Approximate values from a learned model.

an ML model of the study of adsorption in HSE06 (starting from r2SCAN's structures) run on CaAgSnSb3S8 (space group R3m), (10-17) surface finished: DFT-HSE06 adsorption energy of atomic oxygen = 1.49 eV
ML-r2SCAN+rVV10 run on La4SnSbRh2 (space group R3m) finished: E_form = -0.91 eV/atom
ML-HSEsol run on Al6Si4Te3Se12 (space group P1) finished: ε_∞ = 6.06
ML-HSE06 run on Ba4MgC2S3O18 (space group P4mm) finished: estimated electronic band gap = 6.62 eV
ML-r²SCAN run on BaGa4Sn2Bi12Ir2 (space group Cmcm) finished: plasma energy = 2.46 eV
ML-r²SCAN run on amorphous N77Mg15H8 at 2.031 g/cm³ (remark: a learned potential made the glass) finished: static dielectric constant = 8.1
ML-r2SCAN+rVV10 with HSE06 band edges run on monolayer GeSe on CuZn(110) (remark: this method failed a lab check) finished: n-SBH = 0.97 eV
ML-r2SCAN with hybrid band edges run on amorphous Ti0.6Ca0.4O1.16N0.29 on monolayer WS2 (remark: a learned potential made the glass; this method failed a lab check) finished: electron barrier height = 1.70 eV
ML-r²SCAN run on LaRh3Bi2 (space group P2_1/m) finished: plasma energy = 2.76 eV
ML-r2SCAN with HSE06's shift run on amorphous Co43Ta40Si17 oxide (remark: a learned potential made the glass; this method failed a lab check) finished: estimated Tauc gap = 4.52 eV
ML-r2SCAN+U+rVV10 run on Mn(OH)Cl (space group Pnma), (100) surface finished: surface energy σ = 0.45 J/m2
ML-r2SCAN+rVV10 run on film of cubic YIr2(111) on tetragonal CoSn2(110) (remark: this method failed a lab check) finished: work of interfacial separation = 3.20 J/m2
ML-r²SCAN run on BaPt2Al2 (space group P2_1/c), (010) surface finished: work function φ = 3.36 eV
ML-HSE06 run on amorphous Ge36As17Se47 (remark: a learned potential made the glass) finished: estimated E_g (without band tails) = 1.85 eV
ML-r²SCAN run on LaZnGa (space group P6_3/mmc), neutral lanthanum vacancy defect, under lanthanum-rich conditions finished: defect formation energy = 3.62 eV
ML-r²SCAN run on Pd4Zn3Al2 (space group C2/m) finished: shear modulus G = 46.0 GPa
ML-r²SCAN run on Zr2VC2 (space group C2/m), (131) surface finished: work function φ = 3.67 eV
ML-r²SCAN run on In3TiNi2 (space group Fd-3m), In and Ti on each other's sites, charge: 0 finished: site-exchange energy for two neighboring atoms = 1.54 eV
ML-r2SCAN+rVV10 with HSE06 band edges run on orthorhombic PbZrO3(001) grown on cubic Mg3NF3(100) finished: valence band offset ΔE_v (positive if lower in Mg3NF3) = -0.09 eV
ML-r²SCAN run on Sc16CrGe15O56 (space group R-3m), neutral oxygen vacancy defect, under oxygen-rich conditions finished: defect formation energy = 3.04 eV
ML-r2SCAN+rVV10 run on Sr5Hf4S13 (space group I4/mmm), (100) surface, from the bulk band edges finished: E_vac − E_VBM = 5.05 eV
ML-r2SCAN+rVV10 run on Cs2Li2HfTe4 (space group C222) finished: hole effective mass m_p* = 0.88 m_e
ML-r²SCAN run on Li4Ta2Ti3Nb8S14 (space group P21/m) finished: shear modulus G = 75 GPa
ML-PBEsol run on Y3AlO6 (space group R-3), (0001) surface finished: surface energy σ = 1.35 J/m2